Machine-learning estimates for possibly hypothetical materials

tetragonal MoO2(100)/cubic PbTe(110) interface | ML-r2SCAN+rVV10 (remark: this method failed a lab check) | work of separation 0.42 J/m²
Im-3m W(110) on Pca21 ZrO2(110) | ML-r2SCAN+rVV10 with HSE06 band edges (remark: this method failed a lab check) | electron barrier 1.50 eV
BaZr0.5Ti0.5O3/PbZr0.5Ti0.5O3 on SrTiO3(001) | an ML model of a dielectric-dependent hybrid with spin–orbit coupling (remark: this method failed a lab check) | electron barrier from the first layer into the second -0.02 eV
Ti2Fe (110) (Fd-3m, #227) | ML-DFT (PBEsol) | work function 3.85 eV
Sr2La2Sn9Au7 (Pm) | ML-DFT (r2SCAN) | predicted band gap 0.00 eV
Mg3CoV16O36 (I4, #79) | ML-r2SCAN+U | hole mass 16.7 m_e
amorphous B38H18Pd44 (mass density 1.821 g cm⁻³) | ML-r2SCAN+rVV10 (remark: a learned potential made the glass) | Young's modulus 92 GPa
Y4BMo3N11 (Pca21, #29) | ML-DFT (r2SCAN) | shear modulus 72 GPa
PdAg2Al3 (P4/mmm, #123) | ML-DFT (r2SCAN) | formation energy -0.27 eV/atom
ZnSiO3 (Imma) | ML-DFT (r2SCAN) | mean electron effective mass 0.37 m_e
Ta4CoB (102) (P4/mcc, #124) | ML-DFT (r2SCAN) | surface energy 3.17 J/m2
As2O3 (arsenic(III) oxide) (P21, #4), Ag interstitial defect | an ML model of the study of a defect (r2SCAN+rVV10, against HSE06's band edges, with one trapped carrier's self-interaction removed) (remark: further charges may be stable) | defect's formation energy in mid-gap, under the growth that favours it 1.57 eV
Li2AcNb2Si7 (102) (I-42m, #121) | ML-DFT (r2SCAN) | work function 3.83 eV
Sc4NiAl3 (P4/mmm, #123) | ML-DFT (r2SCAN) | formation energy -0.47 eV/atom
KC2N3 (potassium dicyanamide) (P21/c, #14) | ML-DFT (r2SCAN) | shear modulus 7.7 GPa
Ca2Bi2GeO4(PO4)2 (P1, #1) | ML-r2SCAN+rVV10 | bulk modulus 79 GPa
Li7CdCo3Ge2S13 (P-1), F on S's site | ML-r2SCAN+rVV10 with HSE06 band edges (remark: further charges may be stable) | transition level above valence band (0/-1) 1.83 eV
hexagonal YB2(10-11)/monoclinic Cu2GeS3(010) interface | ML-r2SCAN+rVV10 (remark: this method failed a lab check) | work of separation 2.16 J/m²
BiRu7 (111) (Fm-3m, #225) | ML-RPBE | adsorption energy of CO by RPBE -1.75 eV
amorphous Co57H11N15Si17 (mass density 2.609 g cm⁻³) | ML-r2SCAN+rVV10 (remark: a learned potential made the glass) | formation energy 0.12 eV/atom
Zn2CP (R-3m, #166) | ML-DFT (PBEsol) | phonon-limited resistivity at 300 K 19.9 μΩ cm
FeAl(ScO3)2 (C2, #5) | ML-r2SCAN+U | predicted band gap 2.70 eV
Sn2C (C2, #5) | ML-DFT (PBEsol) | formation energy 0.08 eV/atom
Cu(111) contact to 1L SnO | ML-r2SCAN+rVV10 | unrelaxed work of separation 1.25 J/m²